Machine-learning estimates for possibly hypothetical materials.

According to an ML model of a learned potential, amorphous Te-Si-Se-As (20 at.% Si, 13 at.% Se and 6 at.% As, balance Te) has a density of 4.56 g/cm³.
According to an ML model of a learned potential, amorphous GeTe9 has a density of 5.63 g/cm³.
At the ML model of a learned potential level, amorphous Al-Si-Sr-O (cation ratio Al:Si:Sr = 55:23:22) shows a density of 3.11 g/cm³.
At the ML model of a learned potential level, amorphous Si29Ta5.8Al1.4O42.1N21.7 shows a density of 3.55 g/cm³.
According to an ML model of a learned potential, amorphous Ti-Mg-Si-O (cation ratio Ti:Mg:Si = 58:23:19) has a density of 3.67 g/cm³.
At the ML model of a learned potential level, amorphous Sr55La26As19 oxide shows a density of 4.73 g/cm³.
At the ML model of a learned potential level, amorphous Si21.8Y9.1Al5.5O59.8N3.8 shows a density of 3.13 g/cm³.
According to an ML model of a learned potential, amorphous Si-La-Al-O (cation ratio Si:La:Al = 50:33:17) has a density of 3.85 g/cm³.